# Neural-network predictions for possibly hypothetical materials (not first-principles results)

Crystal, Symmetry, System, Functional, Remark, Result
monoclinic Na₆Mg₆In₄W₅O₃₂, C2/m, -, ML-r²SCAN, -, static permittivity 16
"SrHf₀.₂₅Zr₀.₇₅O₃/potassium niobate interface, pseudomorphic on KTaO₃(001)", -, -, an ML model of a dielectric-dependent hybrid + spin-orbit coupling, this method failed a lab check, hole barrier from the first layer into the second -0.4 eV
trigonal Mg₂Cu₃Zn, P3̄m1, "pair of Cu_Mg and Mg_Cu antisite defects, charge: 0", ML-r²SCAN, -, energy to exchange two nearby atoms 0.3 eV
zirconia–Ru₃Pt interface, -, -, ML-r²SCAN, a learned potential made the glass, unrelaxed work of separation 2.0 J/m²
orthorhombic Ba₄TiGe₃S₁₂, Pmm2, -, ML-r²SCAN, -, energy of formation -1.5 eV/atom
single-layer zirconium trisulfide supported on gold(100), -, -, ML-r2SCAN+rVV10 with HSE06 band edges, this method failed a lab check, electron barrier 0.2 eV
MgY2O2, I4/mmm, (105) surface, ML-r2SCAN+rVV10, -, surface energy 1.0 J/m2
Ca2CoO4, P21/c, -, ML-HSE, -, predicted band gap 3.0 eV
gallium nitride/La₀.₉Lu₀.₁O₁.₅ interface, -, -, ML-r2SCAN with hybrid band edges, a learned potential made the glass; this method failed a lab check, electron barrier 1.7 eV
rhombohedral ZnVO₃, R3̄, "Znᵢ migration, ion charge: 1, path: the easiest", ML-r2SCAN on a learned potential's paths, -, migration barrier 0.6 eV
rhombohedral Ti₉Ta₇N₂₄, R3̄, (0001) surface, ML-r²SCAN, -, work function 6.0 eV
monoclinic Mn₃Ba₃Cu₂, P2₁, -, ML-r²SCAN, -, predicted band gap 0.0 eV
triclinic MgInGaSe₂S₂, P1, -, ML-r²SCAN, -, electronic permittivity 5.3
hexagonal Hf₃GeSi₄, P6̄m2, (0001) surface, ML-r²SCAN, -, work function 4.9 eV
monoclinic Y₃MgGaAg, Cm, -, ML-GGA-PBEsol, -, shear modulus 28 GPa
zirconia–largely disordered LaNi interface, -, -, ML-r²SCAN, a learned potential made the glass; this method failed a lab check, effective work function 3.5 eV